Surrogate-model predictions

crystal; symmetry; system; method; remark; result
bixbyite Sc2O3; -; Nb on Sc's site next to interstitial F; ML-predicted HSE06; -; binding energy when E_F lies at the conduction band's bottom -0.05 eV
HfO2; Pca21; Zr substituting for Hf directly beside a single W atom replacing Hf; ML-estimated HSE06; -; binding energy (positive if they attract) (W_Hf(-5) + Zr_Hf(-1) → W_Hf–Zr_Hf(-6)) -0.04 eV
β-Ga2O3; -; C_O-Fe_Ga complex; ML-HSE06; -; binding energy (positive if they attract) (C_O(+4) + Fe_Ga(+1) → C_O–Fe_Ga(+5)) 0.16 eV
BN; F-43m; Pt(i) carrying total charge 0, zinc-blende; ML-predicted r2SCAN; -; migration barrier 1.48 eV
zinc-blende BAs; -; P atom occupying a B site paired with P substituting for B; ML-HSE06; -; binding energy for E_F pinned at the conduction band's bottom 0.42 eV
monoclinic ZrO2; -; Ga on Zr's site next to I on O's site; ML-estimated HSE06; -; binding energy at E_F = mid-gap 1.63 eV
2H-MoS2; P63/mmc; O on the S sublattice directly beside the Cu interstitial; surrogate HSE06; shallow levels aren't counted; transition level below conduction band (+1/0) 0.29 eV
bulk 2H-WSe2; -; H at an interstitial site as a nearest neighbour of an interstitial Li atom; ML-estimated HSE06; shallow levels aren't counted; +1/0 charge-state transition energy above the VBM 1.18 eV
α-quartz SiO2; -; Al occupying one Si site and C at an interstitial site on neighbouring sites; ML-HSE06; -; neutral complex dissociation energy 3.78 eV
zircon-type HfSiO4; -; Si at a site normally held by Hf as a nearest neighbour of substitutional Sr on the Si site; ML-predicted HSE06; shallow levels aren't counted; thermodynamic charge transition level (+3/+2) from the valence band 0.04 eV
wurtzite AlN; P63mc; B on Al's site next to Sr on Al's site; ML-HSE06; -; stabilization energy of the pair in B_Al(+1) + Sr_Al(+1) → B_Al–Sr_Al(+2) 0.69 eV
InP; F-43m; migration of interstitial gold, zinc-blende, charge +1; ML-HSE06; -; diffusion barrier 0.66 eV
β-Si3N4; -; nearest-neighbor pair of a Na atom occupying a Si site and a Lu atom occupying a Si site; ML-predicted HSE06; shallow levels aren't counted; ε(+1/0) − E_V 0.46 eV
HfZrO4; Pc; substitutional aluminum on the hafnium sublattice next to strontium in place of one hafnium atom, an ordered alloy; surrogate HSE06; -; binding energy for all-neutral constituents 1.42 eV
beta-SiC; -; interstitial C with the Cl-on-Si substitution as its nearest neighbour; ML-estimated HSE06; -; binding energy in the neutral charge state 4.83 eV
wurtzite ZnO; P63mc; complex of the Ga-on-Zn substitution and the Zn interstitial at nearest-neighbour separation; surrogate HSE06; -; fixed-charge binding energy (q = +3) -1.06 eV